Task: estimate the ML-DFT (r2SCAN) result for amorphous Zr56Ta29Ni15 (remark: a learned potential made the glass).
Answer: density ρ 9.39 g/cm^3